Properties predicted by machine learning for known or invented materials (not simulated directly):

1. Co2NbAl [P63/mmc]: ML-DFT-r2SCAN bandwidth of hyperbolic dispersion 0.000 eV
2. Cu$_2$ZnGeSe$_2$S$_2$ [Pmn2$_1$, orthorhombic], F$_\text{Se}$, at the chemical potential limit most favorable to the defect: ML-r2SCAN with HSE06 band edges (remark: further charges may be stable) formation energy at the VBM for charge state -1 2.41 eV
3. RbCO [I4/mmm, tetragonal]: ML-DFT-r2SCAN intensity of the strongest infrared line 902 km/mol
4. Ag4InGa2 [Cmmm]: ML-DFT-r2SCAN 633 nm reflectance 73.5 %